Estimated by a model fitted to DFT

formula, system, method, binding energy (Fermi level at mid-gap) [eV]
4H-SiC, nearest-neighbor pair of a Zn atom occupying a C site and Ga in place of one Si atom, estimated HSE06, 0.05